Machine-learning estimates, not calculations

We ran surrogate HSE06 on a V_Se vacancy beside Lu replacing a Zn atom in zinc-blende ZnSe (space group F-43m) and found that its binding energy for Lu_Zn(+1) + v_Se(+2) → Lu_Zn–v_Se(+3) is -0.67 eV.
We ran ML-predicted HSE06 on the K_Hf-Cu_i pair in monoclinic HfO2 (space group P21/c) (remark: shallow levels aren't counted) and found that its thermodynamic 0/-1 level above the valence band is 1.51 eV.